Estimates from a network trained on simulations for known or invented materials.

Task: estimate the ML-r²SCAN result for the (10-17) surface of InHf4P5 (R-3m).
Answer: vacuum work function 4.10 eV

Q: What does ML-r2SCAN+rVV10 give for the (11-20) surface of ScZrCoNi2ZnSb3 (P3m1)?
A: The vacuum work function is 4.26 eV.